Output of a DFT surrogate for known or invented materials (not simulated directly).

At the ML-DFT-HSE06 level, La4Zr3PbO14 (space group Cc) shows an ε∞ of 4.38.
According to ML-r²SCAN+rVV10 with HSE06 band edges, P4/mmm TiAl(110) on I-42m Cu2CdSiTe4(001) (remark: this method failed a lab check) has an n-type Schottky barrier height of 0.68 eV.